Neither calculated nor measured, every value below is a machine-learned model's estimate of what the named method would find. Some random noise has been added.

As for a single Ru interstitial where Lu3Si5 (AlB2 type with ordered vacancies) meets Ge(111) (remark: an idealized interface), the bulk-to-interface segregation energy with ML-predicted r2SCAN comes out at -3.1 eV.
In this work, the film-substrate work of separation (including relaxation, with the impurity remaining on the surface where it is more stable) for Al(111)/B-ended AlB2(0001) (aluminium diboride structure) with Cr at 0.85 monolayer coverage between film and substrate (remark: this method has passed no lab check, and failed one on pairs that react) at the ML-predicted r2SCAN+rVV10 level is 4.4 J/m².
The value we adopt for the ML-predicted r2SCAN segregation energy (dopant energy at the best interface site minus that inside the semiconductor) of an extra Na atom between lattice sites at the Ge(110) face beneath a layer of Lu3Si5 (remark: an idealized interface) is about -1.00 eV.
With the ML-predicted r2SCAN functional, the segregation energy for the La5Si3/Si(001) heterointerface hosting a single Sc interstitial (remark: an idealized interface) works out to -1.61 eV.
For reference, the ML-predicted HSE06 binding energy (separated minus paired, all defects neutral) for Sb on the Si sublattice adjacent to the Pt_Si substitutional defect in SiGe, ordered as zinc blende (the real alloy is random) is 1.32 eV.
Evaluating the relaxed work of separation for the NiAl(110)/Co2Si-type Ni2Si(210) junction incorporating 8.1 Cl atoms per square nanometre (remark: this method has passed no lab check, and failed one on pairs that react) with ML-predicted r2SCAN+rVV10 gives 0.4 J/m².
The ML-predicted r2SCAN+rVV10 prediction for the interfacial work of separation of the interface between Au(111) and NiSi2(110) (fluorite structure) containing 3.7 atoms/nm² of F (remark: this method has passed no lab check, and failed one on pairs that react) is 1.0 J/m2.
